Rough figures, taken from calculations and perturbed at random.

Approximate HSE06 hybrid DFT ε(1+/0) − E_v for F on O's site next to N on O's site in rhombohedral LaAlO3 (R-3c): 1.78 eV.
We report the approximate PBE0 ε(2+/1+) − E_v for B on Be's site next to a vacancy of Be in wurtzite BeO (P63mc) as about 1.00 eV.
This section concerns C on O's site next to Ti on Zr's site in monoclinic ZrO2 (P21/c) (remark: some electrons of C_O–Ti_Zr(-3) may be the host's own), whose ε(2-/3-) − E_v in approximate PBE0 is 4.9 eV.
Within the approximate HSE06 hybrid DFT approximation, the ε(2+/1+) − E_v for C on Al's site next to La on Al's site in α-Al2O3 (R-3c) takes the value 0.77 eV.
With exchange and correlation described by approximate r2SCAN meta-GGA, the ε(2+/1+) − E_v for a magnesium dopant on an aluminum site adjacent to an yttrium dopant on an aluminum site in α-alumina (R-3c, no. 167) is about -0.8 eV.
Approximate r2SCAN meta-GGA | a magnesium dopant on a gallium site adjacent to a magnesium dopant on a gallium site in wurtzite gallium nitride (P6_3mc, no. 186) | ε(1-/2-) − E_v | -0.03 eV
Method: approximate r2SCAN meta-GGA; property: ε(3+/2+) − E_v; structure: a nitrogen dopant on an oxygen site adjacent to a vacant oxygen site in β-gallium oxide; value: about 0.27 eV.
With approximate r2SCAN meta-GGA, the ε(1-/3-) − E_v for a nitrogen dopant on an oxygen site adjacent to a vacant oxygen site in hafnon (hafnium silicate) is about 5.88 eV.
If you need the ε(3+/2+) − E_v for C on Ga's site next to Mn on Ga's site in wurtzite GaN (P63mc), approximate HSE06 hybrid DFT gives 0.9 eV.
We report the approximate r2SCAN meta-GGA ε(5+/3+) − E_v for a carbon dopant on an oxygen site adjacent to a niobium dopant on a zirconium site in monoclinic zirconia (P2_1/c, no. 14) (remark: the host may rearrange around C_O–Nb_Zr(+5); C_O–Nb_Zr(+5) may not be converged) as 1.7 eV.
Entry for a sulfur dopant on an oxygen site adjacent to interstitial hydrogen in β-gallium oxide: approximate HSE06 hybrid DFT ε(3+/1+) − E_v = 1.37 eV.
We report the approximate r2SCAN meta-GGA ε(1+/0) − E_v for an aluminum dopant on a silicon site adjacent to a hafnium dopant on a silicon site in alpha-quartz silica (P3_221, no. 154) (remark: the host may rearrange around Al_Si–Hf_Si(+1)) as about -0.6 eV.
Approximate r2SCAN meta-GGA | Ge on Ga's site next to a vacancy of Ga in wurtzite GaN (P63mc) | ε(1+/0) − E_v | about 0.0 eV
Question: For a boron dopant on an aluminum site adjacent to a sulfur dopant on a nitrogen site in wurtzite aluminum nitride (P6_3mc, no. 186), what is the ε(1+/1-) − E_v in approximate r2SCAN meta-GGA? Answer: about 4.49 eV.
